These calculated values have been blurred a little, so none is exact

When the Al_Ga-N_O pair in β-Ga2O3 (C2/m) is calculated with approximate HSE06, the fixed-charge binding energy (q = 0) is -0.44 eV. We ran approximate HSE06 on C on Si's site next to F on C's site in 4H-SiC and found that its transition level above valence band (-1/-3) is 2.64 eV. When Hf on Al's site next to Zn on Al's site in wurtzite AlN is calculated with approximate HSE06, the binding energy for all-neutral constituents is 4.53 eV. When Ni_int, q = +2 in HfO2 (polar orthorhombic, unpaired electrons: 2) is calculated with approximate HSE06, the migration energy (along [0 0 1]) is 2.28 eV. We ran approximate HSE06 on Mg occupying one B site with one Mg atom in place of a host B atom as its nearest neighbour in h-BN (remark: Mg_B–Mg_B can rearrange into a lower defect) and found that its complex binding energy with E_F at the conduction band's bottom is 0.85 eV. We ran approximate HSE06 on the 1NN complex of the W-on-Hf substitution with Si occupying one Hf site in HfZrO4 (Pc) (an ordered alloy) and found that its binding energy of the complex formed via Si_Hf(0) + W_Hf(-1) → Si_Hf–W_Hf(-1) is 0.36 eV. We ran approximate HSE06 on substitutional lanthanum on the zirconium sublattice in monoclinic ZrO2 (P21/c) (remark: the host may rearrange around La_Zr(+1); the host may rearrange around La_Zr(+2)) and found that its E(+2/+1) − E_VBM is 0.72 eV. We ran approximate HSE06 on N at an O site beside N at an O site in anatase TiO2 (remark: a level of N_O–N_O may be missing) and found that its fixed-charge binding energy for N_O(-1) + N_O(-1) → N_O–N_O(-2) is -0.27 eV. When the nearest-neighbour configuration of one Mg atom in place of a host Ga atom and the C_N substitutional defect in wurtzite GaN (P63mc) is calculated with approximate HSE06 (remark: the host may rearrange around C_N(+3)), the binding energy of the +2 complex is 2.28 eV. When a nearest-neighbor pair of interstitial oxygen and a Zr_Y substitution in cubic Y2O3 (Ia-3) is calculated with approximate HSE06, the energy of the +2/+1 transition above the valence band top is 0.41 eV. When the nearest-neighbour configuration of the Ge monovacancy and the H interstitial in α-quartz GeO2 (P3121) is calculated with approximate HSE06 (remark: v_Ge–H_i can rearrange into a lower defect; v_Ge can rearrange into a lower defect), the binding energy (positive if they attract) (between neutral defects) is 3.98 eV.